Machine-learning estimates:

When tetragonal Sc₂YGa₅ (I4mm) is calculated with ML-r2SCAN, the imaginary dielectric function ε_2 (interband only) at 1.25 eV is 37.